Estimated by a model fitted to DFT

Calculations on diffusion of the Fe(Ge)-V(Ge) complex in diamond-cubic germanium (neutral) with ML-predicted r2SCAN yield a migration barrier of 0.92 eV.
Calculations on Lu on Al's site next to Sn on Al's site in θ-Al2O3 [C2/m] with ML-HSE06 yield a binding energy (positive if they attract) (Lu_Al(0) + Sn_Al(+1) → Lu_Al–Sn_Al(+1)) of 0.02 eV.